Estimated by a model fitted to DFT

When Cd replacing a Si atom paired with Se substituting for O in alpha-quartz SiO2 is calculated with estimated HSE06 (remark: shallow levels aren't counted), the E_C − ε(+3/+2) is 7.11 eV.

We ran ML-estimated HSE06 on Na at an interstitial site directly beside Hf at a site normally held by B in cubic BAs (F-43m) and found that its binding energy evaluated at mid-gap is -0.18 eV.

We ran ML-predicted HSE06 on the Mn_Al-V_Al pair in zinc-blende AlAs (remark: shallow levels aren't counted) and found that its charge transition level (+1/0) below the conduction band minimum is 1.79 eV.

When Ni replacing a Hf atom paired with a Sn atom occupying a Hf site in monoclinic HfO2 (P21/c) is calculated with ML-estimated HSE06, the binding energy (Fermi level at the host's own trapped hole's level) is 0.04 eV.

We ran ML-predicted HSE06 on Ba on Si's site next to Pd on Si's site in silicon and found that its binding energy for Ba_Si(+1) + Pd_Si(+1) → Ba_Si–Pd_Si(+2) is 1.47 eV.

When nitrogen at a carbon site paired with a S_Si substitution in 4H-SiC (P63mc) is calculated with ML-predicted HSE06, the complex binding energy for total charge +2 is -0.06 eV.

When the Ti_Zn-F_i pair in zinc-blende ZnSe (F-43m) is calculated with surrogate HSE06, the binding energy (attraction positive) for Ti_Zn(+1) + F_i(-1) → Ti_Zn–F_i(0) is 0.66 eV.

We ran ML-HSE06 on the 1NN complex of an extra N atom between lattice sites with Zn at a site normally held by Al in wurtzite AlN and found that its energy released by the reaction Zn_Al(-1) + N_i(-3) → Zn_Al–N_i(-4) is -1.28 eV.

When C substituting for Ge next to a N interstitial in α-quartz GeO2 (P3121) is calculated with ML-predicted HSE06, the binding energy (attraction positive) for C_Ge(0) + N_i(+2) → C_Ge–N_i(+2) is 2.17 eV.

We ran estimated HSE06 on Y on the Mo site paired with interstitial K in bulk 2H-MoS2 and found that its fixed-charge binding energy (q = 0) is 0.53 eV.

When the -1 state of interstitial Au in ZrO2 (tetragonal) is calculated with ML-r2SCAN, the energy barrier for diffusion (excluding formation) is 1.33 eV.

We ran estimated DFT-HSE06 on substitutional Pd next to an interstitial vanadium atom in diamond-cubic germanium (#227) (remark: shallow levels aren't counted) and found that its E(0/−1) - E$_{VBM}$ is 0.63 eV.

We ran ML-estimated HSE06 on substitutional Te on the N site immediately neighbouring one Zr atom in place of a host Si atom in beta-Si3N4 and found that its pair binding energy (Te_N(+1) + Zr_Si(-1) → Te_N–Zr_Si(0)) is 1.41 eV.

When Ca on B's site next to interstitial C in h-BN (P63/mmc) is calculated with surrogate HSE06 (remark: shallow levels aren't counted), the (0/-1) level measured from the valence band maximum is 3.35 eV.

We ran ML-predicted HSE06 on a nearest-neighbor pair of K in place of one W atom and K substituting for W in bulk 2H-WSe2 and found that its binding energy (positive if they attract) (K_W(-1) + K_W(-1) → K_W–K_W(-2)) is 2.49 eV.

We ran ML-estimated HSE06 on the B_Ge-Mg_Si pair in SiGe, ordered as zinc blende (the real alloy is random) and found that its defect-pair binding energy for B_Ge(-1) + Mg_Si(-2) → B_Ge–Mg_Si(-3) is -0.54 eV.

When the Mg_Ga-Na_Ga pair in β-Ga2O3 (C2/m) is calculated with ML-HSE06 (remark: shallow levels aren't counted), the transition level above valence band (+1/0) is 0.71 eV.

When a complex of chlorine replacing an oxygen atom and copper on the tin site in α-SnO (P4/nmm) is calculated with ML-predicted HSE06, the pair binding energy (Cl_O(+1) + Cu_Sn(0) → Cl_O–Cu_Sn(+1)) is 0.56 eV.

We ran estimated HSE06 on Li on Ga's site next to interstitial H in zinc-blende GaP and found that its E_B (neutral) is 2.84 eV.

We ran estimated r2SCAN on interstitial Mn diffusion in HfZrO4 (Pc) (ordered ferroelectric, charge +2) and found that its diffusion barrier is 2.36 eV.

When the Ca_W-Hf_W complex in bulk 2H-WS2 is calculated with ML-predicted HSE06, the pair binding energy at total charge -2 is 0.37 eV.

We ran ML-estimated HSE06 on interstitial barium diffusion in C (Fd-3m) (diamond-cubic, charge +2) and found that its energy barrier for diffusion (excluding formation) is 3.03 eV.

We ran ML-predicted HSE06 on the Ga_O-Sn_Ti pair in rutile TiO2 (remark: shallow levels aren't counted) and found that its 0/-1 level relative to the VBM is 2.54 eV.

When B on Si's site next to interstitial O in sinoite (Si2N2O) is calculated with ML-predicted HSE06, the neutral binding energy is 1.48 eV.

When Sn on In's site next to interstitial Fe in cubic In2O3 is calculated with ML-estimated HSE06, the binding energy when E_F lies at the host's own trapped hole's level is -1.49 eV.

We ran ML-predicted HSE06 on Sr on Ga's site next to interstitial C in wurtzite GaN and found that its pair binding energy for a Fermi level at the valence band's top is 0.71 eV.

We ran ML-predicted HSE06 on substitutional B on the Y site paired with Na at a site normally held by Y at nearest-neighbour distance in bixbyite Y2O3 (remark: shallow levels aren't counted) and found that its transition level above valence band (0/-1) is 1.41 eV.

When a vacancy of In next to interstitial O in zinc-blende InP is calculated with ML-predicted HSE06 (remark: shallow levels aren't counted), the -1/-2 transition level relative to the CBM (downward) is 0.36 eV.

When F migration by the interstitial mechanism in CdTe (F-43m) (zinc-blende, charge -1) is calculated with ML-estimated r2SCAN, the migration barrier is 0.92 eV.

We ran surrogate HSE06 on an Al atom occupying a Ga site next to Mg in place of one Ga atom in CuAu-I ordered InGaAs2 (P-4m2) (an ordered alloy) and found that its fixed-charge binding energy (q = -1) is -0.03 eV.

We ran estimated HSE06 on the K-on-La substitution as a nearest neighbour of an interstitial H atom in A-type La2O3 and found that its fixed-charge binding energy for K_La(0) + H_i(+1) → K_La–H_i(+1) is 0.44 eV.

When Mn on Al's site next to interstitial O in α-Al2O3 is calculated with ML-predicted HSE06, the charge-conserving binding energy for Mn_Al(+1) + O_i(+1) → Mn_Al–O_i(+2) is 0.32 eV.